Estimated by a model fitted to DFT

ML-estimated HSE06 predicts that the nearest-neighbour pair of an interstitial Na atom and Sc occupying one Zr site in monoclinic ZrO2 [P21/c] has a binding energy of the +1 complex of 0.29 eV.

estimated HSE06 predicts that one Ge atom in place of a host La atom next to the Li_i defect in hexagonal La2O3 has a fixed-charge binding energy for Ge_La(+1) + Li_i(+1) → Ge_La–Li_i(+2) of 0.42 eV.

ML-estimated HSE06 gives the V_O defect in the first coordination shell of In substituting for Hf in polar orthorhombic HfO2 a neutral binding energy of 4.03 eV.

surrogate HSE06 gives a complex of a Li interstitial and an extra, interstitial Na atom in silicon a pair binding energy (Li_i(+1) + Na_i(+1) + 2 e⁻ → Li_i–Na_i(0)) of 0 eV.